These calculated values have been blurred a little, so none is exact.

Question: For a vacancy of O next to a vacancy of O in InGaZnO4 (P2/m, an ordered alloy) (remark: v_O–v_O(+4) may not be converged), what is the metastable transition level above valence band (+4/+3) in approximate r2SCAN? Answer: about 0.93 eV.
Evaluating the transition level below conduction band (-2/-3) for C on S's site next to F on S's site in 2H-MoS2 (P63/mmc) (remark: at or just beyond a band edge in HSE06) with approximate HSE06 gives about -0.27 eV.
Entry for P2/c Lu2WO6(100) on Pa-3 FeS2(100): approximate r2SCAN+rVV10 with HSE06 band edges valence offset (film less substrate) = about -1.98 eV.
For Cu hopping between interstitial positions in bixbyite In₂O₃ (1+ charge state), approximate HSE06 gives the migration barrier (in all three dimensions) as about 0.63 eV.
If you need the transition level above valence band (+2/0) for interstitial O next to interstitial O in beta-Ga2O3 (C2/m), approximate PBE0 gives about 1.9 eV.
Based on approximate r2SCAN, the solute-vacancy binding energy (positive if they attract) for V_{Ir}-mediated In_{Ir} diffusion in fcc Ir is estimated at 0.34 eV.
The value we adopt for the approximate r2SCAN+rVV10 work of separation of rhombohedral KYS₂(0001) grown on orthorhombic SrY₂O₄(100) is 1.01 J/m².
Within the approximate r2SCAN approximation, the segregation energy (from the interior of GaN) for As incorporated on the N sublattice at the Al₀.₂₅Ga₀.₇₅N-on-GaN(0001) interface (0.71×10¹⁴ per cm²) takes the value 0.0 eV.
Here the energy relative to the main interface site (in place of Ge, in the interior of Ge) for Se in place of Ge or Si at the interface of Ge on Si(001) (1.69×10¹⁴ per cm²) is given by approximate r2SCAN as 0.1 eV.
With exchange and correlation described by approximate r2SCAN+rVV10 with HSE06 band edges, the electron barrier from the lower sheet into the upper for WSeS/WSSe bilayer is about -0.69 eV.
Note that the approximate r2SCAN segregation energy (from the interior of Si) for substitutional Al on Ge or Si sites at the Ge/Si(110) interface (1.59×10¹⁴ per cm²) is about -0.6 eV.
Applied to Co migration by the vacancy mechanism in Nb (Im-3m, bcc, on Nb's site, paired with a vacancy of Nb), approximate r2SCAN gives the solute-vacancy binding energy (positive if they attract) as 0.34 eV.
At the approximate r2SCAN+rVV10 with HSE06 band edges level, the valence offset (film less substrate) for a cubic Mg₂Ge(110)/orthorhombic YScO₃(100) junction is 3.79 eV.
Based on approximate r2SCAN, the metastable transition level above valence band (-2/-3) for P vacancy in zinc-blende GaP (F-43m) (remark: v_P(-3) can rearrange into a lower defect; v_P can rearrange into a lower defect; a lower state of v_P(-3) may be missing) is estimated at about 1.5 eV.
With the approximate r2SCAN functional, the segregation energy (from the interior of Si) for interstitial Na at the GaP/Si(001) interface (1.69×10¹⁴ per cm²) works out to about 0.05 eV.
At the approximate HSE06 + spin-orbit coupling level, the electron barrier from the first layer into the second for Al0.75Ga0.25N/GaN on GaN(0001) is -0.8 eV.
